Task: estimate the ML-r²SCAN+rVV10 with HSE06 band edges result for Y3Al5O12(110) on top of Ge(110).
Answer: valence-band offset (film minus the substrate) -4.20 eV

Q: What does ML-r²SCAN+rVV10 give for ScPdSb(100)/ZnGeN2(010) (remark: this method failed a lab check)?
A: The work of separation (WoS) is 1.60 J/m².

Task: estimate the ML-DFT-r2SCAN result for Cr as a dilute alloying solute in Ir (Fm-3m, #225).
Answer: heat of solution ΔH_sol from the pure element -0.88 eV

Q: What does ML-r²SCAN+rVV10 give for non-crystalline (SnO2)0.864(Ta2O5)0.108(In2O3)0.028 (remark: a learned potential made the glass)?
A: The per-atom formation energy is -2.00 eV per atom.

Task: estimate the ML-DFT-r2SCAN result for non-crystalline Ta17Sb42Se41 (at.%) (remark: a learned potential made the glass).
Answer: static relative permittivity 28.6

Q: What does ML-DFT-HSE06 give for As2Rb4S5 (Cm, #8)?
A: The static k value is 6.8.

Task: estimate the ML-r²SCAN+rVV10 with HSE06 band edges result for Fm-3m LuS(100) on R3m InSe(0001) (remark: this method failed a lab check).
Answer: electron injection barrier 0.14 eV

Q: What does ML-DFT-r2SCAN give for N2OPu2 (I4/mmm, #139)?
A: The mean linear CTE at 300 K is 7.3 10⁻⁶/K.

Task: estimate the ML model of a dielectric-dependent hybrid + SOC result for the interface of β-(Al0.375Ga0.625)2O3 with β-(Al0.75Ga0.25)2O3 on a (001) β-Sc1.5Ga0.5O3 substrate (remark: this method failed a lab check).
Answer: conduction-band offset (second layer minus the first layer) 0.69 eV

Q: What does ML-DFT-r2SCAN give for the (103) surface of PtCoPd (Imma)?
A: The specific surface energy is 1.78 J/m².

Q: What does ML-DFT-r2SCAN give for V_W[0] in GeMnW (P-62m, #189) (tungsten chemical potential at its upper limit)?
A: The E_form is 0.33 eV.

Task: estimate the ML-r²SCAN with HSE06's shift result for non-crystalline (HfO2)0.675(Nb2O5)0.205(ZrO2)0.12 (remark: a learned potential made the glass; this method failed a lab check).
Answer: estimated Tauc gap 4.35 eV